# A fitted model's guesses for materials that may not exist

ML-r²SCAN+rVV10 with HSE06 band edges gives a Li-for-Mg substitution (Li_Mg) in ordered Mg0.75Cd0.25Te (P-43m, cubic) (remark: further charges may be stable) a transition level above valence band (0/-1) of 0.55 eV. ML-DD-RSH-CAM predicts that Te on Ge's site in Ge2TiO6 (C2/c) (remark: further charges may be stable) has a transition level above valence band (0/-1) of 5.43 eV. ML-r²SCAN with HSE06 band edges gives an Al-for-Ge substitution (Al_Ge) in Pb3GeO5 (P21, monoclinic) (remark: further charges may be stable) a transition level above valence band (0/-1) of 0.51 eV. ML-HSE06 predicts that a Cd vacancy (V_Cd) in ordered Cd0.5Zn0.5S (Cm, monoclinic) (remark: further charges may be stable) has a transition level above valence band (0/-1) of 0.91 eV. ML-r²SCAN with HSE06 band edges predicts that a N-for-S substitution (N_S) in Al12Ba3S20 (Pm, monoclinic) (remark: further charges may be stable) has a transition level above valence band (0/-1) of 0.77 eV. ML-r²SCAN with HSE06 band edges gives a Se-on-Ba antisite defect (Se_Ba) in Zn4BaSe5 (I-4m2, tetragonal) (remark: further charges may be stable) a transition level above valence band (0/-1) of 1.39 eV. ML-HSE06 predicts that a Si-for-vanadium substitution (Si_V) in V4Bi6SrO20 (P-1, triclinic) (remark: further charges may be stable) has a transition level above valence band (0/-1) of 0.51 eV. ML-HSE06 predicts that Li on Mg's site in CaMg2Sb2 (P-3m1) (remark: further charges may be stable) has a transition level above valence band (0/-1) of 0.01 eV. ML-r²SCAN+rVV10 with HSE06 band edges predicts that a N-for-Se substitution (N_Se) in ordered MgTe0.5Se0.5 (Cm, monoclinic) (remark: further charges may be stable) has a transition level above valence band (0/-1) of 0.47 eV. ML-r²SCAN with HSE06 band edges predicts that a Cl-for-O substitution (Cl_O) in aluminum tantalate (P2/c, monoclinic) (remark: further charges may be stable) has a transition level above valence band (0/-1) of 4.93 eV. ML-r²SCAN with HSE06 band edges predicts that a Cu-on-Ta antisite defect (Cu_Ta) in VTaCu6Se8 (F-43m, cubic) (remark: further charges may be stable) has a transition level above valence band (0/-1) of 0.90 eV. ML-r²SCAN with HSE06 band edges gives a N vacancy (V_N) in Mg4As6N12S (I-43m, cubic) (remark: further charges may be stable) a transition level above valence band (0/-1) of 2.88 eV. ML-r²SCAN+rVV10 with HSE06 band edges predicts that a Te-on-Zn antisite defect (Te_Zn) in ordered ZnTe0.8S0.2 (Imm2, orthorhombic) (remark: further charges may be stable) has a transition level above valence band (0/-1) of 1.26 eV. ML-DD-RSH-CAM gives N vacancy in Zn2GaPN4 (Pmn21) (remark: further charges may be stable) a transition level above valence band (0/-1) of 3.30 eV. ML-r²SCAN with HSE06 band edges gives a Ba self-interstitial (Ba_i) in barium zirconate (Imma, orthorhombic) (remark: further charges may be stable) a transition level above valence band (0/-1) of 4.27 eV. ML-r²SCAN with HSE06 band edges predicts that a Tm-for-Ba substitution (Tm_Ba) in Ag2BaO2 (I41/amd, tetragonal) (remark: further charges may be stable; 4f levels left out) has a transition level above valence band (0/-1) of 2.72 eV. ML-HSE06 gives C on O's site in Ba2GeO4 (P21/c) (remark: further charges may be stable) a transition level above valence band (0/-1) of 3.58 eV. ML-HSE06 predicts that a Te self-interstitial (Te_i) in PbCs2Te2 (P-1, triclinic) (remark: further charges may be stable) has a transition level above valence band (0/-1) of 1.30 eV. ML-r²SCAN with HSE06 band edges predicts that a C-for-O substitution (C_O) in Bi14O36Se5 (C2, monoclinic) (remark: further charges may be stable) has a transition level above valence band (0/-1) of 2.37 eV. ML-HSE06 gives an Au-for-Ca substitution (Au_Ca) in triclinic CaGe2O5 (remark: further charges may be stable) a transition level above valence band (0/-1) of 2.70 eV. ML-DD-RSH-CAM gives Ag vacancy in Sr3Cr2Ag6Ge3S15 (Cmmm) (remark: further charges may be stable) a transition level above valence band (0/-1) of 0.15 eV. ML-r²SCAN with HSE06 band edges gives a Sc-for-Al substitution (Sc_Al) in AlZn2O2N (Cmc21, orthorhombic) (remark: further charges may be stable) a transition level above valence band (0/-1) of 4.12 eV. ML-DD-RSH-CAM predicts that a P-for-Te substitution (P_Te) in SnBeCs2Te4 (Fddd, orthorhombic) (remark: further charges may be stable) has a transition level above valence band (0/-1) of 1.21 eV. ML-r²SCAN with HSE06 band edges predicts that a Li-for-Be substitution (Li_Be) in BeCN2 (I-42d, tetragonal) (remark: further charges may be stable) has a transition level above valence band (0/-1) of 1.27 eV. ML-r²SCAN+rVV10 with HSE06 band edges gives a Cs vacancy (V_Cs) in ZnDyCsSe3 (Cmcm, orthorhombic) (remark: further charges may be stable; 4f levels left out) a transition level above valence band (0/-1) of 0.23 eV. ML-r²SCAN with HSE06 band edges gives a C-for-As substitution (C_As) in cadmium tin arsenide (I-42d, tetragonal) (remark: further charges may be stable) a transition level above valence band (0/-1) of 0.00 eV. ML-HSE06 gives a Fe-for-K substitution (Fe_K) in WVKCs4O4F8 (Pmm2, orthorhombic) (remark: further charges may be stable) a transition level above valence band (0/-1) of 5.11 eV. ML-r²SCAN+rVV10 with HSE06 band edges predicts that a Fe-for-Nb substitution (Fe_Nb) in copper niobium sulfide (P-43m, cubic) (remark: further charges may be stable) has a transition level above valence band (0/-1) of 1.39 eV. ML-r²SCAN with HSE06 band edges predicts that Mg on Y's site in Y2Ge2O5Se2 (I4/mmm) (remark: further charges may be stable) has a transition level above valence band (0/-1) of 0.23 eV. ML-HSE06 predicts that an As-for-Se substitution (As_Se) in PtNa2Se2 (Cmc21, orthorhombic) (remark: further charges may be stable) has a transition level above valence band (0/-1) of 1.10 eV. ML-DD-RSH-CAM predicts that a Nb-for-Si substitution (Nb_Si) in ZnSiAsP (I212121, orthorhombic) (remark: further charges may be stable) has a transition level above valence band (0/-1) of 1.35 eV. ML-HSE06 predicts that a C-for-N substitution (C_N) in Zn9Ca3Sb4N4 (R32, rhombohedral) (remark: further charges may be stable) has a transition level above valence band (0/-1) of 0.02 eV.